Fm-3m LaMg3(100) on Pnma Fe3C(010) by ML-r²SCAN+rVV10 -> contact potential -1.06 eV
francium sodium europium fluoride (Fr2NaEuF6) [No. 225] by ML-r²SCAN+rVV10 shifted to the HSE06 gap -> refractive index at 589 nm 1.49